Machine-learning estimates, not calculations

compound	space group	system	method	E_bind (positive = bound) for Ca_Hf^{-2} + Ta_Hf^{-5} -> (Ca_Hf-Ta_Hf)^{-7} [eV]
polar orthorhombic hafnium(IV) oxide	Pca21	complex of a substitutional tantalum impurity at the hafnium site and a substitutional calcium impurity at the hafnium site	ML-predicted HSE06	-1.26